NbSe2/1L-GeS by ML-r2SCAN+rVV10 with HSE06 band edges (remark: this method failed a lab check) → φ_Bn 2.1 eV
monolayer Bi2Se3 on ZrSiS by ML-r2SCAN+rVV10 with HSE06 band edges (remark: this method failed a lab check) → φ_Bn -0.5 eV
Sb (01-12)/1L-PtTe2 by ML-r2SCAN+rVV10 with HSE06 band edges (remark: this method failed a lab check) → φ_Bn 0.6 eV
monolayer phosphorene on NbS2 by ML-r2SCAN+rVV10 with HSE06 band edges (remark: this method failed a lab check) → φ_Bn 1.3 eV
MoSi2 (110)/1L-GeS by ML-r2SCAN+rVV10 with HSE06 band edges (remark: this method failed a lab check) → φ_Bn 0.9 eV
TiN (110)/1L-PdS2 by ML-r2SCAN+rVV10 with HSE06 band edges (remark: this method failed a lab check) → φ_Bn 0.9 eV
Pb (110)/1L-SnSe by ML-r2SCAN+rVV10 with HSE06 band edges (remark: this method failed a lab check) → φ_Bn 0.6 eV
monolayer HfS2 on As(01-12) by ML-r2SCAN+rVV10 with HSE06 band edges (remark: this method failed a lab check) → φ_Bn 0.3 eV